Surrogate-model predictions

crystal  symmetry  case  method  remark  result
α-Al2O3  -  Ga_Al-Sn_Al complex  surrogate HSE06  shallow levels aren't counted  (-1/-3) level measured from the valence band maximum 7.68 eV
periclase (MgO)  -  In at a site normally held by Mg in the first coordination shell of substitutional B on the Mg site  surrogate HSE06  shallow levels aren't counted  transition level for 0/-1 relative to the VBM 6.15 eV
Si2N2O  Cmc21  Ti occupying one Si site and an interstitial Si atom on neighbouring sites  ML-estimated HSE06  shallow levels aren't counted  -2/-3 ionization level above the VBM 6.1 eV
monoclinic HfO2  P21/c  Na-on-Hf substitution adjacent to one Hf atom in an interstitial position  surrogate HSE06  shallow levels aren't counted  transition level for +3/+1 relative to the VBM 0.78 eV
α-quartz SiO2  -  Ge on Si's site next to P on Si's site  estimated HSE06  shallow levels aren't counted  location of ε(+1/-1) above the valence band edge 5.52 eV
wurtzite ZnO  P63mc  Cl on O's site next to Nb on Zn's site  estimated HSE06  shallow levels aren't counted  transition level for +3/+2 relative to the VBM 1.48 eV
wurtzite GaN  -  nearest-neighbour configuration of Ba at a site normally held by Ga and substitutional Mn on the Ga site  ML-estimated HSE06  shallow levels aren't counted  energy of the -1/-2 transition above the valence band top 2.49 eV
monoclinic ZrO2  P21/c  N_O-W_Zr pair  ML-predicted HSE06  shallow levels aren't counted  ε(0/-1) referenced to the valence band edge 4.05 eV
β-Ga2O3  -  Be_Ga-O_i pair  ML-HSE06  shallow levels aren't counted  energy of the -1/-3 transition above the valence band top 3.87 eV
bixbyite In2O3  -  Se substituting for O directly beside the Ti-on-In substitution  ML-estimated HSE06  shallow levels aren't counted  transition level above valence band (+7/+5) 0.36 eV
4H-SiC  -  Te occupying one C site directly beside an interstitial N atom  surrogate HSE06  shallow levels aren't counted  +3/+2 ionization level above the VBM 0.22 eV
ZB GaAs  -  Fe_Ga substitutional defect directly beside the Sr-on-Ga substitution  ML-HSE06  shallow levels aren't counted  -1/-2 level, VBM-referenced 0.8 eV
beta-Si3N4  -  S in place of one N atom paired with Ti on the Si site  estimated HSE06  shallow levels aren't counted  ε(+1/0) above the valence band maximum 2.6 eV
bulk 2H-WS2  -  nearest-neighbour configuration of the Fe interstitial and Cl on the S sublattice  estimated HSE06  shallow levels aren't counted  +2/+1 thermodynamic level (from VBM) 0.34 eV
tetragonal GeO2  -  Fe on Ge's site next to a vacancy of Ge  ML-HSE06  shallow levels aren't counted  ε(-4/-5) referenced to the valence band edge 3.25 eV
HfZrO4  Pc  nearest-neighbour pair of substitutional Zn on the Zr site and a single Sc atom replacing Hf, an ordered alloy  ML-predicted HSE06  shallow levels aren't counted  energy of the 0/-1 transition above the valence band top 1 eV
zinc-blende SiGe  -  Ag substituting for Ge with the C-on-Si substitution as its nearest neighbour, an ordered alloy  ML-estimated HSE06  shallow levels aren't counted  ε(0/-1) − E_V 0.37 eV
tetragonal SrTiO3  -  Cl atom occupying an O site next to interstitial N  ML-predicted HSE06  shallow levels aren't counted  +2/+1 level, VBM-referenced 1.87 eV
crystalline InGaZnO4, with Ga and Zn ordered in rows  -  nearest-neighbour configuration of one O atom in an interstitial position and substitutional Se on the O site  estimated HSE06  shallow levels aren't counted  transition level above valence band (+1/0) 1.21 eV
zinc-blende BAs  -  Mo_B-V_As pair  ML-HSE06  shallow levels aren't counted  (0/-1) level measured from the valence band maximum 1.35 eV
cubic BN  -  complex of substitutional Ga on the B sublattice and Ga substituting for B  ML-HSE06  shallow levels aren't counted  position of the 0/-1 level above the VBM 5.57 eV
2H-WSe2  P63/mmc  nearest-neighbor pair of Ta at a W site and substitutional Sc on the W sublattice  estimated HSE06  shallow levels aren't counted  transition level above valence band (-2/-3) 1.06 eV
2H-AlN  -  O atom occupying a N site next to O replacing a N atom  estimated HSE06  shallow levels aren't counted  transition level above valence band (0/-2) 5.57 eV
C  Fd-3m  complex of Be replacing a C atom and a Be atom occupying a C site  surrogate HSE06  shallow levels aren't counted  energy of the -2/-3 transition above the valence band top 4.95 eV